Surrogate-model predictions

The nearest-neighbour configuration of the Be_i defect and a single Mo interstitial in 2H-MoS2 [P63/mmc] was studied in surrogate HSE06, where its fixed-charge binding energy (q = 0) equals 1.11 eV.